A fitted model's guesses for known or invented materials (not simulated directly):

At the ML-r2SCAN+rVV10 level, D03 triiron silicide (100)/hexagonal tungsten carbide (10-10), lattice match 2 (remark: this method failed a lab check) shows an interface separation energy of 5.16 J m-2.